compound	symmetry	method	remark	predicted least direct gap [eV]
AgSn(NH3)I3	Cc, no. 9	ML-HSE06	-	2.34
CsCdUS3	Cmcm, no. 63	ML-HSE06	-	1.53
Rb6I5Br	C2/m, no. 12	ML-r2SCAN+rVV10	-	4.46
Ca5SnGeN6	I-42d, no. 122	ML-r2SCAN	-	2.22
La3MoO6	C2/m, no. 12	ML-r2SCAN	-	1.51
NaCr(HNbO4)(NbO4)	Pc, no. 7	ML-r2SCAN+U	-	1.61
C15H13Cl3LuAs3O	P-1, no. 2	ML-r2SCAN+rVV10	-	3.01
C4H12Cl3CuBi2	P-1, no. 2	ML-r2SCAN+rVV10	-	2.43
MgSb4U2O12	C2, no. 5	ML-HSE06	-	3.10
ZnScGaSe4	P2_1/c, no. 14	ML-r2SCAN+rVV10	-	1.30
YAlN2	Pna21	ML-HSE06	-	3.89
CaLu8Cd3O16	Pcca, no. 54	ML-r2SCAN+U	-	2.98
C10F12IN3O6S	P2_1/m, no. 11	ML-HSE06	-	3.14
In2OF4	P21/m	ML-HSE06	-	3.88
Ra2ScTaO6	Fm-3m, no. 225	ML-HSE06	-	4.71
Ag6Re2O8TeSe	P2_1, no. 4	ML-HSE06	-	2.08
K3CsOsO6	R-3c	ML-r2SCAN	-	1.76
RbLiHfBr6	P-31c, no. 163	ML-HSE06	-	4.69
Ba6CeO8	Fm-3m, no. 225	ML-HSE06	-	4.01
C7H4AgIO2S2	P2_1/c, no. 14	ML-r2SCAN+rVV10	-	1.89
SrMg3S4	Pm-3m	ML-r2SCAN+rVV10	-	2.78
Ca2UF11	Ibam, no. 72	ML-r2SCAN	-	1.66
gallium niobate	P-42_1m, no. 113	ML-r2SCANh	-	3.55
H39C23N3O4	Fdd2, no. 43	ML-HSE06	-	4.92
Ag3GaTiO5	C2/m, no. 12	ML-r2SCAN+rVV10	-	1.47
BeCdTe4S6	P2_1, no. 4	ML-HSE06	-	1.47
Ho6Ga12H6C7O31	P-3, no. 147	ML-r2SCAN	4f levels left out	3.31
Ir2BeO4	P4/nmm, no. 129	ML-r2SCAN+rVV10	-	1.00
MgZnIn2Sn2HgP8	I-42m	ML-HSE06	-	1.20
Ba2Fe2Te3MoO12	P-1, no. 2	ML-r2SCAN	-	0.81
LiYGeS3	C222_1, no. 20	ML-HSE06	-	2.02
Mg3Ga3BiTeO12	Ia-3	ML-r2SCAN	-	3.09